Rough figures, taken from calculations and perturbed at random

1. monoclinic HfO2 in P21/c, F on O's site next to N on O's site: approximate HSE06 (remark: at or just beyond a band edge in HSE06) depth of the -1/-2 level below the CBM -0.31 eV
2. sinoite (Si2N2O), Si vacancy: approximate HSE06 (remark: the host may rearrange around v_Si(-2); v_Si(-3) may not be converged; v_Si can rearrange into a lower defect) energy of the -2/-3 transition below the conduction band bottom 2.39 eV
3. diamond, nearest-neighbor pair of Mg on the C site and As on the C site: approximate HSE06 CBM-referenced depth of ε(+1/0) 2.17 eV